Surrogate-model predictions

When P4/mmm K2PtCl4(001) on a P21 HfZrO4(001) [ferroelectric hafnia (100)] substrate is calculated with ML-estimated r²SCAN+rVV10, the work of separation is 0.3 J/m2.

When Cmcm HfSi2(010) on a P42/nmc HfO2(100) substrate is calculated with ML-estimated r²SCAN+rVV10 (remark: this method failed a lab check: work of separation), the work of separation is 1.9 J/m2.

When P63/mmc Mg(0001) on P-3m1 CaMg2Sb2(0001) is calculated with ML-estimated r²SCAN+rVV10 (remark: this method failed a lab check: work of separation), the work of separation is 0.7 J/m2.

We ran ML-estimated r²SCAN+rVV10 on P4/mmm TaRu(101) on a P-421c Pd4S(100) substrate and found that its work of separation is 4.6 J/m2.

When Pm-3m CsPbF3(110) on P63/mmc YSF(0001) is calculated with ML-estimated r²SCAN+rVV10, the work of separation is 0.8 J/m2.

We ran ML-estimated r²SCAN+rVV10 on Fm-3m CoSi2(111) on a P4/nmm SnO(001) substrate (remark: this method failed a lab check: work of separation) and found that its work of separation is 0.6 J/m2.

We ran ML-estimated r²SCAN+rVV10 on Fm-3m Co2FeSi(110) on a P4/nmm PbClF(001) substrate (remark: this method failed a lab check: work of separation) and found that its work of separation is 0.6 J/m2.

We ran ML-estimated r²SCAN+rVV10 on P63/m Ti3Se4(10-10) on a Fm-3m VH2(110) substrate and found that its work of separation is 1.7 J/m2.

We ran ML-estimated r²SCAN+rVV10 on Pm-3n V3Si(100) on a Pm-3m K3OI(100) substrate (remark: this method failed a lab check: work of separation) and found that its work of separation is 2 J/m2.

We ran ML-estimated r²SCAN+rVV10 on an Os(0001) coating on NaCl(110) (remark: this method failed a lab check: a work of adhesion's change between two substrates) and found that its work of separation is 0.6 J/m2.

We ran ML-estimated r²SCAN+rVV10 on Fm-3m Pd(110) on a P-43m Cu3VS4(110) substrate (remark: this method failed a lab check: work of separation) and found that its work of separation is 2.2 J/m2.

We ran ML-estimated r²SCAN+rVV10 on P213 CoSi(111) on a Fm-3m TbTe(100) substrate and found that its work of separation is 2.1 J/m2.

When P42/mnm IrO2(101) on a Pm-3m ZrIr3(100) substrate is calculated with ML-estimated r²SCAN+rVV10, the work of separation is 4.4 J/m2.

When P-3m1 Sc2C(0001) on a R-3m RbLaSe2(0001) substrate is calculated with ML-estimated r²SCAN+rVV10 (remark: this method failed a lab check: work of separation), the work of separation is 0.3 J/m2.

When a Pb(111) coating on YB6(111) is calculated with ML-estimated r²SCAN+rVV10 (remark: this method has passed no lab check, and failed one on pairs that react), the work of separation is 0.7 J/m2.

When Pnma SrNbO3(010) on a P63/mmc PtSb(10-10) substrate is calculated with ML-estimated r²SCAN+rVV10, the work of separation is 1.5 J/m2.

We ran ML-estimated r²SCAN+rVV10 on I4/mcm Ta2Ni(211) on a P63/mmc La(0001) substrate and found that its work of separation is 3.1 J/m2.

We ran ML-estimated r²SCAN+rVV10 on Pm-3m YMg(100) on a Fm-3m HfN(100) substrate and found that its work of separation is 1.9 J/m2.

When Fd-3m NdMg2(100) on I-42d CdSiAs2(101) is calculated with ML-estimated r²SCAN+rVV10 (remark: this method failed a lab check: work of separation), the work of separation is 1.8 J/m2.

We ran ML-estimated r²SCAN+rVV10 on an Os(0001) coating on Ni2B(101) (remark: this method has passed no lab check, and failed one on pairs that react) and found that its work of separation is 5.2 J/m2.

When P-3m1 ZrS2(0001) on I-42m Cu2CdGeTe4(001) is calculated with ML-estimated r²SCAN+rVV10, the work of separation is 0.4 J/m2.

When a Sn(100) coating on diamond-type C(001) is calculated with ML-estimated r²SCAN+rVV10 (remark: this method failed its lab check), the work of separation is 1.9 J/m2.

We ran ML-estimated r²SCAN+rVV10 on Pnnm OsAs2(010) on a Fm-3m CaF2(110) substrate and found that its work of separation is 0.4 J/m2.

When P4/nmm ZrSiSe(001) on a P21/c ZnAs2(100) substrate is calculated with ML-estimated r²SCAN+rVV10 (remark: this method failed a lab check: work of separation), the work of separation is 0.3 J/m2.

When Pnma TiSi(210) on P42/nmc HfO2(001) is calculated with ML-estimated r²SCAN+rVV10 (remark: this method failed a lab check: work of separation), the work of separation is 1.8 J/m2.

When P63/mmc Nb2AlC(0001) on Fm-3m Au(110) is calculated with ML-estimated r²SCAN+rVV10, the work of separation is 4 J/m2.

When I4/mcm Mo5Ge3(110) on Pna21 BeSiN2(010) is calculated with ML-estimated r²SCAN+rVV10 (remark: this method failed a lab check: work of separation), the work of separation is 2.4 J/m2.

When P63/mmc Nb4AlC3(0001) on a Fm-3m Ni(111) substrate is calculated with ML-estimated r²SCAN+rVV10, the work of separation is 5 J/m2.

We ran ML-estimated r²SCAN+rVV10 on Pm-3m Cu3Au(110) on a R3m GeTe(11-20) substrate (remark: this method failed a lab check: work of separation) and found that its work of separation is 1.6 J/m2.

When P63/mmc Mg(0001) on Pmmn Cu3Al(001) is calculated with ML-estimated r²SCAN+rVV10, the work of separation is 2.1 J/m2.

When P63/mmc Mg(0001) on a Pa-3 PdAs2(111) substrate is calculated with ML-estimated r²SCAN+rVV10, the work of separation is 2 J/m2.

We ran ML-estimated r²SCAN+rVV10 on I4/mcm TiSb2(112) on Pm-3m SrTl(111) and found that its work of separation is 1.5 J/m2.